Neural-network predictions (not calculations):

At the ML-DFT (r2SCAN) level, Na2Pb3HfS6 (C2/m) shows a lattice contribution to the thermal conductivity at 300 K (directional average, single isotope per element, r2SCAN + BTE) of 1.04 W/(m·K).
At the ML-r2SCAN+rVV10 level, TiN(001)/PbWO4(001) (remark: this method failed a lab check) shows a work of interfacial separation per unit area of 0.89 J/m^2.
According to ML-r2SCAN+rVV10, Sb21Te12S67 glass (at.%) (remark: a learned potential made the glass) has a density of 3.70 g/cm^3.
According to ML-DFT (r2SCAN), one molybdenum and one lanthanum atom with their lattice sites swapped in Ba3La2Mo2As2O5 (I4/mmm, no. 139) (charge: 0) has an energy cost of swapping two nearby atoms of 4.43 eV.
According to ML-r2SCAN+rVV10 with HSE06 band edges, the Pm-3m CuAu3(110)/R-3m YOF(0001) contact (remark: this method failed a lab check) has an n-type barrier height of 3.24 eV.
At the ML-DFT (r2SCAN) level, a neutral nitrogen vacancy defect in Sc4Sb2N (I4/mmm, no. 139) (under nitrogen-rich conditions) shows a formation enthalpy of 3.78 eV.
At the ML-HSE06 with spin–orbit coupling level, In0.0625Ga0.9375P0.5625Sb0.4375/In0.25Al0.75As0.25P0.75 on GaAs(001) (remark: this method failed a lab check) shows an electron barrier from In0.0625Ga0.9375P0.5625Sb0.4375 into In0.25Al0.75As0.25P0.75 of -0.35 eV.
According to an ML model of the study of adsorption in HSE06 (starting from r2SCAN's structures), the (110) surface of Ir2ZrGa (Pnma) has a ΔE_ads(OH) at the HSE06 level of -1.07 eV.
According to ML-DFT (r2SCAN), YPt3 on AlGaN2(000-1) has an areal energy density of the interface of 1.42 J/m^2.
At the ML-r2SCAN+rVV10 level, amorphous La94Y6 oxide (remark: a learned potential made the glass) shows a Young's modulus of 76 GPa.
At the ML-r2SCAN+rVV10 level, Co(0001)/CaWO4(001) (remark: this method failed a lab check) shows a work of interfacial separation per unit area of 0.76 J/m^2.
According to ML-r2SCAN+rVV10, Pnma Ni2Si(001) with a Fm-3m CsF(100) overlayer (remark: this method failed a lab check) has an interface separation energy of 0.79 J/m^2.
At the ML-r2SCAN+rVV10 level, Pm-3m BaSnO3(110) with a R-3m KHoS2(10-14) overlayer, lattice match 2 (remark: this method failed a lab check) shows an interface separation energy of 0.84 J/m^2.
According to ML-r2SCAN with HSE06 band edges, Cl on O's site in GdSiO (Cmc21) (in the growth that favours it most) (remark: further charges may be stable) has a defect formation energy at mid-gap of 1.69 eV.
At the ML-DFT (r2SCAN) level, MoTcAlB2 (Cmcm, no. 63) shows a shear modulus of elasticity of 150 GPa.
At the ML-r2SCAN+rVV10 level, P6_3mc InN(10-10) with a P2_1/c Ba2TiO4(10-1) overlayer (remark: this method failed a lab check) shows an interface separation energy of 1.35 J/m^2.